* Zr3Sn3NO14 [P-1]: ML-DFT (r2SCAN) electron polaron binding 278 meV
* Hg2CdS3 [I4/mmm]: ML-DFT (r2SCAN) electron polaron binding 15 meV
* C6H15BrTa3NaO3 [P31c]: ML-r2SCAN+rVV10 and r2SCAN electron polaron binding 130 meV
* Ca2LuFeRuO7 [P-1]: ML-DFT (r2SCAN) electron polaron binding 116 meV
* BaAc2O4 [P-1]: ML-DFT (r2SCAN) electron polaron binding 139 meV
* CdRh2O4 [Fd-3m]: ML-DFT (r2SCAN) electron polaron binding 27 meV
* TiCa2O4 [P42/mbc]: ML-DFT (r2SCAN) electron polaron binding 263 meV
* LaO(NO3) [Pmmn]: ML-DFT (r2SCAN) electron polaron binding 337 meV
* Ca2In2O5 [C2/m]: ML-DFT (r2SCAN) electron polaron binding 99 meV
* ScRuTaS6 [P42nm]: ML-DFT (r2SCAN) electron polaron binding 26 meV
* LiCuSnO4 [C2/m]: ML-DFT (r2SCAN) electron polaron binding 167 meV
* YSb3Se6 [Pm]: ML-r2SCAN+rVV10 and r2SCAN electron polaron binding 18 meV
* Ca2PbO4 [Pbam]: ML-DFT (r2SCAN) electron polaron binding 100 meV
* HfSi2N4 [R-3m]: ML-DFT (r2SCAN) electron polaron binding 124 meV
* Si3P4 [P-43m]: ML-DFT (r2SCAN) electron polaron binding 3 meV
* GeSeS [P3m1]: ML-r2SCAN+rVV10 and r2SCAN electron polaron binding 20 meV